Q: What does ML-r2SCAN shifted to the HSE06 gap give for rhombohedral O12 Pt1 Rb2 Te3 (space group R3̄m, No. 166)?
A: The index of refraction at 589 nm for light polarized perpendicular to the c-axis is 2.01.

Task: estimate the ML-r2SCAN shifted to the HSE06 gap result for tetragonal Ac2 Ba1 N6 Ta2 (space group I4/mmm, No. 139).
Answer: index of refraction at 589 nm for light polarized perpendicular to the c-axis 3.21